## V₂Sn₂PdRh (F4̄3m)
ML-DFT (r2SCAN) results
resistivity–mean free path product (ρλ): 38.7 ×10⁻¹⁶ Ω m²

## La₂Mn₂Si₂N (C2/m)
ML-DFT (r2SCAN) results
second-order elastic constant C66: 62.9 GPa